Sr3Ga2P4 (C2/c), at 300 K
functional: ML-DFT-r2SCAN
frequency ω at which the normalized cumulative κ<sub>L</sub> reaches 90%: 114 1/cm

monoclinic Cr1 Na1 O6 Sn2 (C2/c), T = 300 K
functional: ML-r2SCAN+U
frequency ω at which the normalized cumulative κ<sub>L</sub> reaches 90%: 191 1/cm

tetragonal Po1 S2 Te1 (P-42<sub>1</sub>m), T = 300 K
functional: ML-r2SCAN+rVV10
frequency ω at which the normalized cumulative κ<sub>L</sub> reaches 90%: 94 1/cm

Mg5Ge9B50C (R3m), at 300 K
functional: ML-DFT-r2SCAN
frequency ω at which the normalized cumulative κ<sub>L</sub> reaches 90%: 377 1/cm